Properties predicted by machine learning for materials that may not exist (not first-principles results)

ML-r2SCAN+rVV10 run on NbRhTe4 in bilayer form (remark: this method failed a lab check) finished: work of separation = 0.367 J m⁻²